formula, symmetry, system, functional, remark, result
orthorhombic Sr2OClF, "Cmme, #67", -, ML-r2SCAN, -, estimated E_g 3.9 eV
1L-ZrSe3 contacted by Au(111), -, -, ML-r²SCAN+rVV10 with HSE06 band edges, this method failed a lab check, electron barrier height 0.3 eV
tetragonal KLiZnGeP4, "I-4, #82", at T = 300 K, ML-r2SCAN, -, κ_L (isotopically pure) 2.8 W/m·K
Ca8Cu2Ga, C2/m, -, ML-r2SCAN, -, ω_p 2.4 eV
tetragonal LiCaPaF8, "I-4, #82", -, ML-r2SCAN, -, static dielectric constant ε_0 9
Si2Se3S, Cm, N on Se's site, ML-r²SCAN+rVV10 with HSE06 band edges, further charges may be stable, (0/-) defect level above the top of the valence band 1.1 eV
cubic Se4Bi3, "I-43d, #220", -, ML-r2SCAN, -, intrinsic resistivity at 300 K 206 uOhm cm
amorphous Al56Ge44 oxide, -, -, ML-r²SCAN+rVV10, a learned potential made the glass, formation energy per atom (E_form) -2.5 eV/atom